Machine-learning estimates, not calculations

crystal  functional  remark  reversible work per unit area to separate the interface into two free surfaces [J m-2]
Pt(001) deposited on tugarinovite-type WO2(100)  estimated r2SCAN+rVV10  this method has passed no lab check, and failed one on pairs that react  2.26